Properties predicted by machine learning (not first-principles results):

ML-r2SCAN run on NaZnSb [Pbca] (remark: without LO-TO splitting) finished: highest optical phonon frequency at Γ = 211 cm^-1